A fitted model's guesses for materials that may not exist (not simulated directly)

[ML-r2SCAN] RePS (P21/c), at 300 K: isotopically pure lattice thermal conductivity = 46 W/mK
[ML-r2SCAN] OSn (F-43m, cubic), 300 K: isotopically pure lattice thermal conductivity = 11.2 W/mK
[ML-r2SCAN] Lu3S6Y (P2_1/m, monoclinic): isotropic average of the lattice thermal conductivity tensor at 300 K without isotopic disorder (phonon Boltzmann equation, r2SCAN meta-GGA) = 3.5 W/mK
[ML-r2SCAN] Ca2FSb (Pmmn, orthorhombic): isotropic average of the lattice thermal conductivity tensor at 300 K without isotopic disorder (phonon Boltzmann equation, r2SCAN meta-GGA) = 3.06 W/mK
[ML-r2SCAN] P4Sr3Y2 (Pnnm, orthorhombic), 300 K: isotopically pure lattice thermal conductivity = 2.44 W/mK
[ML-r2SCAN+rVV10] Mg3Te2Se (Cc): isotropic average of the lattice thermal conductivity tensor at 300 K without isotopic disorder (phonon Boltzmann equation, r2SCAN meta-GGA) = 9.1 W/mK
[ML-r2SCAN+U] Zr16Te7WO48 (Cmme), at 300 K: isotopically pure lattice thermal conductivity = 3.7 W/mK
[ML-r2SCAN] AgAsF5InO (Cmcm, orthorhombic), 300 K: isotopically pure lattice thermal conductivity = 0.92 W/mK
[ML-r2SCAN] BiGa7Si8O28 (P1), temperature: 300: isotropic average of the lattice thermal conductivity tensor at 300 K without isotopic disorder (phonon Boltzmann equation, r2SCAN meta-GGA) = 5.1 W/mK
[ML-r2SCAN+U] sinhalite (AlBMgO4), 300 K: isotopically pure lattice thermal conductivity = 12.5 W/mK
[ML-r2SCAN] BeO3Zr (R-3c, rhombohedral), 300 K: isotopically pure lattice thermal conductivity = 12.7 W/mK
[ML-r2SCAN+rVV10] BiCsO2 (P1, triclinic), 300 K: isotopically pure lattice thermal conductivity = 0.86 W/mK
[ML-r2SCAN] B4Bi2O14Sr3 (R3, rhombohedral), 300 K: isotopically pure lattice thermal conductivity = 1.44 W/mK
[ML-r2SCAN] Na2CoS2 (Cmc21), at 300 K: isotopically pure lattice thermal conductivity = 1.97 W/mK
[ML-r2SCAN+rVV10] Ca3O4Sn (Fmmm, orthorhombic), 300 K: isotopically pure lattice thermal conductivity = 5.1 W/mK
[ML-r2SCAN+rVV10] Ba3SSe2 (Aea2, orthorhombic), 300 K: isotopically pure lattice thermal conductivity = 4.1 W/mK